According to ML-r2SCAN shifted to the HSE06 gap, LiH$_3$TcO$_6$ [Pc] has an onset of direct absorption at 10 per μm of 3.61 eV.
According to ML-r2SCAN+U+rVV10 shifted to the HSE06 gap, FePbF4 [C2/c] has an onset of direct absorption at 10 per μm of 5.59 eV.
According to ML-r2SCAN+rVV10 shifted to the HSE06 gap, RbCaTaS4 [P21/m] has an onset of direct absorption at 10 per μm of 3.87 eV.
According to ML-r2SCAN shifted to the HSE06 gap, Mg$_3$K$_2$H$_8$ [C2/m] has an onset of direct absorption at 10 per μm of 5.47 eV.
According to ML-r2SCAN shifted to the HSE06 gap, Zn$_3$Si$_3$Sb$_4$P$_2$ [P$\bar{1}$] has an onset of direct absorption at 10 per μm of 2.18 eV.
According to ML-r2SCAN shifted to the HSE06 gap, Fe$_2$BeCaO$_5$ [P2$_1$/c] has an onset of direct absorption at 10 per μm of 3.74 eV.
At the ML-r2SCAN+rVV10 shifted to the HSE06 gap level, YPbNaBr$_6$ [Cc] shows an onset of direct absorption at 10 per μm of 4.76 eV.
According to ML-r2SCAN shifted to the HSE06 gap, Na4VAs4H [Pnnm] has an onset of direct absorption at 10 per μm of 1.70 eV.
According to ML-r2SCAN shifted to the HSE06 gap, RbNaCO3 [C2/c] has an onset of direct absorption at 10 per μm of 8.29 eV.
At the ML-r2SCAN shifted to the HSE06 gap level, AmGa$_2$K$_3$O$_6$ [C2/m] shows an onset of direct absorption at 10 per μm of 4.23 eV.
At the ML-r2SCAN+rVV10 shifted to the HSE06 gap level, Ba2SrMgSn2Sb4 [Cmc21] shows an onset of direct absorption at 10 per μm of 1.41 eV.
At the ML-r2SCAN shifted to the HSE06 gap level, RuY$_3$O$_7$ [Amm2] shows an onset of direct absorption at 10 per μm of 2.97 eV.